a-Ge16.7Ba11.5Si8.9O62.8; ML-r2SCAN+rVV10 (remark: a learned potential made the glass); volumetric mass density: 4.28 g cm⁻³
Pmc21 AlGaN2(100) [wurtzite (11-20)] on Ibam SiSe2(010); ML-r2SCAN+rVV10 with HSE06 band edges; ΔEv (AlGaN2 relative to SiSe2): 0.31 eV
Ca48Sb24As7P (space group P21/c); ML-r2SCAN+rVV10 (remark: without LO-TO splitting); maximum zone-center phonon frequency (no LO-TO splitting): 276 cm-1
Na2AgAuO4 (space group P2/m), Cl_O, at the allowed chemical potentials that minimize its formation energy; ML-r2SCAN with HSE06 band edges (remark: further charges may be stable); formation energy with the Fermi level at midgap: 2.28 eV
YInS2 (space group R-3m); ML-r2SCAN+rVV10; electron band mass: 0.87 m_0
HgThMoO6 (space group Pbcn); ML-r2SCANh; electronic dielectric constant: 4.56
FrBe4As3 (space group P4/mmm); ML-r2SCAN+rVV10; mean linear CTE at room temperature: 14.7 10⁻⁶/K
Ga3SnBiTe6 (space group R3m); ML-r2SCAN+rVV10; bulk modulus B: 25.7 GPa
β-Ga2O3/β-(Al0.75Ga0.25)2O3 heterojunction on a (001) β-Al0.75Ga1.25O3 substrate; an ML model of a dielectric-dependent hybrid + SOC (remark: this method failed a lab check); ΔEc (β-Al1.5Ga0.5O3 relative to β-Ga2O3): 1.36 eV
TiMn4Ag8Si3(211) surface (space group Pm-3m); ML-r2SCAN; E_surf: 1.10 J/m²
R-3m Sb(0001) on Pnma SrSnO3(010); ML-r2SCAN+rVV10 (remark: this method failed a lab check); separation work: 0.64 J/m²
FeZrTa amorphous alloy (atomic ratio Fe:Zr:Ta = 80:12:8); ML-r2SCAN (remark: a learned potential made the glass; the modulus is about 15% above a fully relaxed glass's); elastic modulus: 130 GPa